Estimates, from a fitted model

Columns: ML-estimated band-gap energy [electron-volts]; ML-estimated atomic volume [Å³]
Be2 Br7 K3 is 6.16 30.1
Ga$_{1.8}$Cu$_{0.19}$S$_{2.81}$ is 2.58 21.1
Ge3 Na4 S8 Se1 Sr2 is 2.92 23.7
Ca3 In1 Na1 O9 Si2 is 5.31 12.81
Be3 Ca1 F9 K1 is 10.95 12.92
Ag5 Cs1 O8 P2 is 2.67 15.15
NaTbTe$_{1.4}$Se$_{0.6}$ is 2.08 29.9
Al$_{0.85}$Ga$_{0.15}$Sb$_{0.1}$As$_{0.9}$ is 1.90 23.3
Al$_{0.23}$Cd$_{0.9}$Sb$_{0.1}$Te$_{0.77}$ is 1.41 31.4
Ba3 H2 O10 Si3 is 6.68 14.15
Bi2 Br1 S4 Tb1 is 1.36 24.8
Lu1 O10 Sm3 Sr4 is 5.05 16.03
Mn1 S1 Se1 is 1.67 20.1
ErMn$_{0.8}$Co$_{0.2}$O$_3$ is 1.45 11.43
Ca2 Eu1 O6 Sb1 is 3.03 13.22
Zn$_{0.3}$Ga$_{0.7}$P$_{0.78}$S$_{0.22}$ is 2.29 20.2
Ca2 O3 Zn1 is 4.74 12.84
Si$_{0.77}$Ge$_{0.23}$ is 1.02 20.6
Cd$_3$As$_{1.3}$P$_{0.7}$ is 0.19 24.5
orthorhombic CsPb$_{0.9}$Sn$_{0.1}$I$_3$ (Pnma) is 1.67 46.0
K$_2$Se$_{0.94}$S$_{0.06}$Br$_6$ is 2.04 31.4
YbFe$_{0.34}$Co$_{0.66}$O$_3$ is 1.81 10.76
Br8 Ce1 Nb1 is 2.16 32.3
Ba2Sb2S5 is 2.06 28.0
Ba7 Ca3 Mo3 Nb2 O24 is 2.95 14.94
Bi$_{1.57}$Sb$_{0.43}$Te$_3$ is 0.15 33.3
monoclinic Bi3 I1 O4 (C2/c) is 2.47 20.2
Fe1 Ge2 N2 S2 is 2.01 16.19
cubic Cs$_2$NaFeBr$_{5.9}$Cl$_{0.1}$ (Fm$\bar{3}$m) is 1.76 32.6
Ag3 Er3 In4 Se12 is 1.54 26.0
Cd$_{0.03}$Zn$_{0.97}$S is 3.57 20.0
Cu2HgSn0.1Au0.9S4 is 0.82 20.2